Within an ML model of a dielectric-dependent hybrid + SOC, the β-(AlxGa1−x)2O3 (x = 0.375)/β-AlxIn1−xGaO3 (x = 0.75) heterojunction, (010) orientation, at the in-plane lattice constant of β-Al2O3 (remark: this method failed a lab check) is found to have a VBO (first layer relative to the second layer) of -0.04 eV.
the β-(AlxGa1−x)2O3 (x = 0.625)/β-(AlxGa1−x)2O3 (x = 0.75) heterojunction, (−201) orientation, at the in-plane lattice constant of β-Ga2O3 was studied in an ML model of a dielectric-dependent hybrid + SOC (remark: this method failed a lab check), where its VBO (first layer relative to the second layer) equals 0.08 eV.
Within an ML model of a dielectric-dependent hybrid + SOC, the LaScO3/SrHfxTi1−xO3 (x = 0.25) heterojunction, (001) orientation, at the in-plane lattice constant of PrScO3 (remark: this method failed a lab check) is found to have a VBO (first layer relative to the second layer) of -0.16 eV.
Within an ML model of a dielectric-dependent hybrid + SOC, the BaxPb1−xZrO3 (x = 0.5)/LaxY1−xLuO3 (x = 0.5) heterojunction, (001) orientation, at the in-plane lattice constant of SrZr0.25Sn0.75O3 (remark: this method failed a lab check) is found to have a VBO (first layer relative to the second layer) of -0.06 eV.
the CaHfxSn1−xO3 (x = 0.75)/SrxCa1−xTiO3 (x = 0.5) heterojunction, (001) orientation, at the in-plane lattice constant of SrTiO3 was studied in an ML model of a dielectric-dependent hybrid + SOC (remark: this method failed a lab check), where its VBO (first layer relative to the second layer) equals -0.70 eV.
Within an ML model of a dielectric-dependent hybrid + SOC, Ba0.5Pb0.5TiO3/BaTiO3 on KTaO3(001) (remark: this method failed a lab check) is found to have a VBO (first layer relative to the second layer) of 0.59 eV.
Within an ML model of a dielectric-dependent hybrid + SOC, β-Al0.75Ga1.25O3/β-AlInO3 on β-Al0.25In0.25Ga1.5O3(010) (remark: this method failed a lab check) is found to have a VBO (first layer relative to the second layer) of 0.00 eV.
the LaAlxLu1−xO3 (x = 0.25)/CaHfxSn1−xO3 (x = 0.25) heterojunction, (001) orientation, at the in-plane lattice constant of KTaO3 was studied in an ML model of a dielectric-dependent hybrid + SOC (remark: this method failed a lab check), where its VBO (first layer relative to the second layer) equals 1.23 eV.